Estimated by a model fitted to DFT

Task: estimate the surrogate DFT (r2SCAN) result for titanium interstitial migration in cubic zinc telluride (ZnTe) in F$\bar{4}$3m, no. 216 (zinc-blende, q=0).
Answer: migration barrier 1.2 eV

Task: estimate the ML-estimated hybrid DFT (HSE06) result for Ta on Zr's site next to Ta on Zr's site in monoclinic ZrO2 in P21/c.
Answer: binding energy (positive if they attract) (Ta_Zr(0) + Ta_Zr(+1) → Ta_Zr–Ta_Zr(+1)) 0.11 eV

Q: What does ML-estimated hybrid DFT (HSE06) give for Fe on Mo's site next to Hf on Mo's site in 2H-MoS2 in P63/mmc?
A: The binding energy (positive if they attract) (between neutral defects) is 0.05 eV.

Q: What does estimated DFT (r2SCAN) give for arsenic interstitial migration in rhombohedral lanthanum aluminium oxide (LaAlO$_{3}$) in R$\bar{3}$c, no. 167 (rhombohedral, q=-1)?
A: The migration barrier is 1.11 eV.

Q: What does ML-estimated hybrid DFT (HSE06) give for the $\mathrm{Cl_{i}}$–$\mathrm{V_{W}}$ center in 2H-tungsten(IV) sulfide?
A: The binding energy (positive if they attract) (v_W(-2) + Cl_i(+1) → v_W–Cl_i(-1)) is 2.62 eV.

Q: What does estimated hybrid DFT (HSE06) give for the $\mathrm{Ni_{i}}$–$\mathrm{C_{Si}}$ center in 3C-carborundum in F$\bar{4}$3m, no. 216?
A: The binding energy (positive if they attract) (Fermi level at mid-gap) is 0.93 eV.

Q: What does surrogate hybrid DFT (HSE06) give for Ga on O's site next to Sn on Si's site in α-quartz SiO2 in P3221 (remark: shallow levels aren't counted)?
A: The transition level below conduction band (+1/0) is 4 eV.

Task: estimate the surrogate hybrid DFT (HSE06) result for the $\mathrm{O_{N}}$–$\mathrm{F_{N}}$ center in cubic boron nitride (BN) in F$\bar{4}$3m, no. 216.
Answer: binding energy (positive if they attract) (F_N(0) + O_N(-1) → F_N–O_N(-1)) 2.17 eV

Task: estimate the estimated hybrid DFT (HSE06) result for the $\mathrm{Fe_{Zr}}$–$\mathrm{Cd_{Zr}}$ center in monoclinic ordered Hf$_{0.5}$Zr$_{0.5}$O$_{2}$ in Pc, no. 7 (ordered mixed crystal).
Answer: binding energy (positive if they attract) (Cd_Zr(+2) + Fe_Zr(+1) → Cd_Zr–Fe_Zr(+3)) 0.07 eV

Q: What does ML-predicted hybrid DFT (HSE06) give for F on O's site next to Li on Y's site in cubic Y2O3 in Ia-3 (remark: shallow levels aren't counted)?
A: The transition level above valence band (0/-1) is 1 eV.

Q: What does ML-estimated hybrid DFT (HSE06) give for the $\mathrm{Sn_{Al}}$–$\mathrm{Re_{Al}}$ center in 2H-aluminium nitride?
A: The binding energy (positive if they attract) (Re_Al(-1) + Sn_Al(-1) → Re_Al–Sn_Al(-2)) is 0.31 eV.

Task: estimate the surrogate hybrid DFT (HSE06) result for Sn on Hf's site next to interstitial N in monoclinic HfO2 in P21/c.
Answer: binding energy (positive if they attract) (between neutral defects) 0.17 eV

Task: estimate the ML-estimated hybrid DFT (HSE06) result for the $\mathrm{Co_{i}}$–$\mathrm{Sb_{Ga}}$ center in zinc-blende gallium monoarsenide.
Answer: binding energy (positive if they attract) (Sb_Ga(+2) + Co_i(+1) + e⁻ → Sb_Ga–Co_i(+2)) -0.45 eV

Q: What does surrogate hybrid DFT (HSE06) give for interstitial Fe next to interstitial Li in diamond cubic Si in Fd-3m?
A: The binding energy (positive if they attract) (Fe_i(+1) + Li_i(+1) → Fe_i–Li_i(+2)) is -0.25 eV.

Q: What does ML-predicted DFT (r2SCAN) give for bromine interstitial migration in cubic cadmium(II) telluride (CdTe) in F$\bar{4}$3m, no. 216 (zinc-blende, q=+1)?
A: The migration barrier is 0.6 eV.

Q: What does ML-predicted hybrid DFT (HSE06) give for the $\mathrm{Sr_{Ga}}$–$\mathrm{Ca_{Ga}}$ center in wurtzite gallium mononitride in P6$_{3}$mc, no. 186?
A: The binding energy (positive if they attract) (Fermi level at the valence band's top) is 0.53 eV.

Q: What does ML-predicted hybrid DFT (HSE06) give for Ni migration by the interstitial mechanism in GaSb in F-43m (zinc-blende, charge +1)?
A: The migration barrier is 0.28 eV.

Task: estimate the ML-DFT (r2SCAN) result for titanium interstitial migration in hexagonal zinc monoxide (ZnO) in P6$_{3}$mc, no. 186 (wurtzite, q=+3).
Answer: migration barrier 1.15 eV

Q: What does ML-hybrid DFT (HSE06) give for N on O's site next to Zn on Si's site in Si2N2O in Cmc21?
A: The binding energy (positive if they attract) (N_O(+1) + Zn_Si(0) → N_O–Zn_Si(+1)) is 2.41 eV.

Task: estimate the estimated hybrid DFT (HSE06) result for the $\mathrm{Co_{i}}$–$\mathrm{As_{In}}$ center in zinc-blende indium monophosphide (remark: shallow levels aren't counted).
Answer: transition level above valence band (+3/+2) 0.02 eV

Task: estimate the ML-estimated hybrid DFT (HSE06) result for the $\mathrm{V_{Ga}}$–$\mathrm{Mo_{Ga}}$ center in beta-gallium sesquioxide in C2/m, no. 12 (remark: shallow levels aren't counted).
Answer: transition level above valence band (-1/-2) 2.91 eV

Task: estimate the estimated hybrid DFT (HSE06) result for the $\mathrm{Y_{Si}}$–$\mathrm{Re_{Si}}$ center in β-trisilicon tetranitride in P6$_{3}$/m, no. 176.
Answer: binding energy (positive if they attract) (Fermi level at the valence band's top) 0.46 eV

Task: estimate the estimated DFT (r2SCAN) result for diffusion of the $\mathrm{Sr_{Ni}}$-$\mathrm{V_{Ni}}$ complex in orthorhombic nickel monosilicide (NiSi) in Pnma, no. 62 (orthorhombic).
Answer: migration barrier 2.58 eV

Task: estimate the ML-predicted hybrid DFT (HSE06) result for the $\mathrm{Ga_{O}}$–$\mathrm{F_{O}}$ center in bixbyite diindium trioxide in Ia$\bar{3}$, no. 206 (remark: shallow levels aren't counted).
Answer: transition level above valence band (+6/+4) 1 eV